Estimates, from a fitted model

Columns: ML-estimated refractive index; ML-estimated band gap [eV]
Li0.4Mg0.6F (Fm-3m), 1.39 2.8
Zr$_{0.8}$Y$_{0.2}$O$_{1.893}$, 2.13 5.1
Li$_{2}$SI$_{4}$O$_{14}$, 1.89 4.2
Ag4HgO6Se, 2.21 1.6
F$_{3}$Fe$_{0.2}$La$_{0.8}$, 1.55 4.5
N$_{0.25}$O$_{0.75}$, 1.56 3.5
Ag3SnF6 (P21/c), 1.68 3.2
Ba$_{3}$Ga$_{2}$Si$_{3}$O$_{12}$, 1.74 5.6
ZrSc$_{2}$O$_{5}$, 2.04 5.3
Rb$_{2}$Sr$_{2}$S$_{3}$O$_{12}$, 1.56 7.4
Fe$_{2}$Cu$_{2}$Si$_{4}$O$_{13}$, 1.87 2.6
Rb$_{2}$CdBr$_{4}$ (Pnma), 1.66 4.2
K2Ni2(TeO4)3, 1.80 2.5
lithium aluminum disulfide, 2.05 4.8
I4O12Ti, 2.18 3.4
Lu$_{0.7}$Gd$_{0.3}$VO$_{4}$, 2.02 3.6
Tl$_{4}$CoCl$_{6}$, 2.02 3.1
Ca$_{3}$Ga$_{2}$SiGe$_{3}$O$_{14}$, 1.78 5.3
Tl2Fe2(SO4)3, 1.75 3.1
MnAgSeF (P4/nmm), 2.52 2.0
Cu$_{2}$MoO$_{5}$, 2.10 2.4
Ni2SiH2O5, 1.76 4.1
KCoSi$_{3}$O$_{8}$, 1.58 4.1
Pb$_{0.5465}$Ba$_{0.0055}$Fe$_{0.273}$Sr$_{0.175}$F$_{2}$, 1.67 3.5
Ca$_{4}$PdO$_{6}$, 2.10 2.2
Cs$_{3}$Yb$_{6}$Nb$_{3}$Hg$_{2}$O$_{20}$, 2.03 3.8
As2H6, 1.86 5.3
KIn(GeO$_{3}$)$_{2}$, 1.74 4.2
KAg(GeN)$_{2}$, 2.48 1.9
ReC$_{5}$IN$_{5}$ (Pnma), 1.73 3.6
LiY(CrO$_{4}$)$_{2}$, 2.06 2.5
NaGaCH$_{2}$O$_{5}$, 1.58 5.7